Estimated by a model fitted to DFT

Within ML-estimated r2SCAN+rVV10, Hf$_3$AlN(010) (Cmcm) deposited on yttrium orthosilicate (20-1) (C2/c) (remark: this method failed a lab check: work of separation) is found to have a work of separation of 1.86 J/m².

P-3m1 SrZn2P2(10-11) on Fm-3m CaS(100) was studied in ML-estimated r2SCAN+rVV10, where its work of separation equals 0.85 J/m².

Within ML-estimated r2SCAN+rVV10, vanadium aluminum carbide (0001) (P6$_3$/mmc) deposited on Lu$_2$WO$_6$(100) (P2/c) (remark: this method failed a lab check: work of separation) is found to have a work of separation of 2.06 J/m².

Sr$_3$BiN(110) (Pm-3m) deposited on bismuth stannate (110) (Fd-3m) was studied in ML-estimated r2SCAN+rVV10, where its work of separation equals 1.26 J/m².

Within ML-estimated r2SCAN+rVV10, I4/mmm Pt2Si(101) on I-42d CdGeAs2(110) (remark: this method failed a lab check: work of separation) is found to have a work of separation of 1.73 J/m².

Within ML-estimated r2SCAN+rVV10, copper(110) (Fm-3m) deposited on LaMg(110) (Pm-3m) is found to have a work of separation of 2.74 J/m².

Within ML-estimated r2SCAN+rVV10, Im-3m Fe(110) on I4/mmm Dy2O2Te(102) (remark: this method failed a lab check: work of separation) is found to have a work of separation of 1.63 J/m².

P21/m ZrSe3(001) on R-3c LaAlO3(10-14) was studied in ML-estimated r2SCAN+rVV10, where its work of separation equals 0.43 J/m².

Within ML-estimated r2SCAN+rVV10, Ni$_3$Sn$_4$(100) (C2/m) deposited on yttrium disilicide (103) (I4$_1$/amd) is found to have a work of separation of 2.38 J/m².

Within ML-estimated r2SCAN+rVV10, R-3m Bi2Te3(0001) on P-3m1 BaMg2Bi2(0001) is found to have a work of separation of 0.36 J/m².

Pt$_2$Ge(10-10) (P-62m) deposited on pentamolybdenum trisilicide (100) (I4/mcm) was studied in ML-estimated r2SCAN+rVV10, where its work of separation equals 4.39 J/m².

Within ML-estimated r2SCAN+rVV10, OsAl$_2$(001) (I4/mmm) deposited on AgCd$_2$GaS$_4$(100) (Pmn2$_1$) is found to have a work of separation of 1.5 J/m².

Pb(111) on ZnTiO3(10−14) (ilmenite structure) was studied in ML-estimated r2SCAN+rVV10 (remark: this method failed a lab check: a work of adhesion's change between two substrates), where its work of separation equals 0.53 J/m².

niobium nitride (10-11) (P-6m2) deposited on silica(101) (P4$_1$2$_1$2) was studied in ML-estimated r2SCAN+rVV10 (remark: this method failed a lab check: work of separation), where its work of separation equals 2.67 J/m².

Within ML-estimated r2SCAN+rVV10, P63/mmc Ta4AlC3(0001) on R-3m SrSn2As2(0001) is found to have a work of separation of 1.75 J/m².

Sb(0001) on Bi2O3(010) (bismite structure) was studied in ML-estimated r2SCAN+rVV10 (remark: this method failed a lab check: a work of adhesion's change between two substrates), where its work of separation equals 0.27 J/m².

Within ML-estimated r2SCAN+rVV10, Fm-3m YB12(110) on P-62m NaO(10-10) (remark: this method failed a lab check: work of separation) is found to have a work of separation of 3.27 J/m².

Within ML-estimated r2SCAN+rVV10, Pm-3n Nb3Te(110) on Fm-3m Rh2P(110) is found to have a work of separation of 4.45 J/m².

the titanium(0001)–Ti-terminated pentatitanium trisilicide (0001) interface was studied in ML-estimated r2SCAN+rVV10 (remark: this method has passed no lab check, and failed one on pairs that react), where its work of separation equals 3.98 J/m².

Within ML-estimated r2SCAN+rVV10, HgCdTe$_2$(100) (P-4m2) [zincblende (110)] deposited on Ba$_2$ZnN$_2$(110) (I4/mmm) is found to have a work of separation of 0.65 J/m².

the gold(001)–Si-terminated ruthenium monosilicide (111) interface was studied in ML-estimated r2SCAN+rVV10 (remark: this method has passed no lab check, and failed one on pairs that react), where its work of separation equals 2.76 J/m².

the ruthenium aluminide (110)–B-terminated ditantalum boride (001) interface was studied in ML-estimated r2SCAN+rVV10 (remark: this method has passed no lab check, and failed one on pairs that react), where its work of separation equals 4.66 J/m².

AuZn(100) (Pm-3m) deposited on rubidium hexachlorotellurate (100) (Fm-3m) was studied in ML-estimated r2SCAN+rVV10 (remark: this method failed a lab check: work of separation), where its work of separation equals 0.32 J/m².

lead telluride (100) (Fm-3m) deposited on silver metasilicate (001) (P2$_1$2$_1$2$_1$) was studied in ML-estimated r2SCAN+rVV10, where its work of separation equals 1.11 J/m².

Within ML-estimated r2SCAN+rVV10, Ni$_3$Sn$_4$(100) (C2/m) deposited on tantalum monoboride (010) (Cmcm) is found to have a work of separation of 4.55 J/m².

Within ML-estimated r2SCAN+rVV10, barium fluoride (110) (Fm-3m) deposited on cesium fluoride (100) (Fm-3m) is found to have a work of separation of 0.53 J/m².

I41md NbAs(001) on I-42d CuAlTe2(001) was studied in ML-estimated r2SCAN+rVV10 (remark: this method failed a lab check: work of separation), where its work of separation equals 2.46 J/m².

C2/m Ni3Sn4(100) on P-6m2 NbN(10-10) was studied in ML-estimated r2SCAN+rVV10, where its work of separation equals 2.02 J/m².

osmium(0001) (P6$_3$/mmc) deposited on lanthanum gallate (110) (Pnma) was studied in ML-estimated r2SCAN+rVV10 (remark: this method failed a lab check: work of separation), where its work of separation equals 1.66 J/m².

titanium carbide (100) (Fm-3m) deposited on Pt$_3$Te$_4$(0001) (R-3m) was studied in ML-estimated r2SCAN+rVV10, where its work of separation equals 0.64 J/m².

Fm-3m KH(110) on I4/mmm Bi2O2Te(112) was studied in ML-estimated r2SCAN+rVV10, where its work of separation equals 0.78 J/m².

P-4m2 AlInAs2(100) [zincblende (110)] on Pm-3m SrTiO3(100) was studied in ML-estimated r2SCAN+rVV10, where its work of separation equals 1.03 J/m².